Estimated by a model fitted to DFT

With ML-predicted r²SCAN+rVV10, we obtain for ThRh₃(110) [Pm3̄m] grown on barium oxide (100) [Fm3̄m] (remark: this method failed a lab check: work of separation) a work of separation (WoS) of 1.69 J/m2.
With ML-predicted r²SCAN+rVV10, we obtain for tungsten carbide (101̄0) [P6̄m2] grown on SrPd₂(100) [Fd3̄m] a work of separation (WoS) of 3.22 J/m2.